Predictions of a model fitted to DFT for known or invented materials (not simulated directly)

At the ML-r2SCAN+rVV10 with HSE06 band edges level, Pt(001) on YAlO3(001) (orthorhombic perovskite structure) shows an n-type barrier height of 4.24 eV.
According to ML-r2SCAN+rVV10 with HSE06 band edges, Pd(001) on HfO2(001) (tetragonal zirconia structure) has an n-type barrier height of 2.34 eV.
At the ML-r2SCAN+rVV10 with HSE06 band edges level, Hf(0001) on MgCO3(10−14) (calcite structure) shows an n-type barrier height of 2.07 eV.
At the ML-r2SCAN+rVV10 with HSE06 band edges level, Nb(110) on SrMoO4(112) (scheelite structure) shows an n-type barrier height of 0.70 eV.
According to ML-r2SCAN+rVV10 with HSE06 band edges, the interface between Ta(110) and GeO2(0001) (quartz type) has an n-type barrier height of 0.72 eV.
According to ML-r2SCAN+rVV10 with HSE06 band edges, the interface between CuPd(110) and paratellurite-structured TeO2(100) has an n-type barrier height of 1.93 eV.
According to ML-r2SCAN+rVV10 with HSE06 band edges, the interface between K(110) and Pb-terminated tetragonal perovskite-structured PbTiO3(100) has an n-type barrier height of 0.47 eV.
At the ML-r2SCAN+rVV10 with HSE06 band edges level, the interface between Be(0001) and scheelite-structured BaWO4(101) shows an n-type barrier height of 3.78 eV.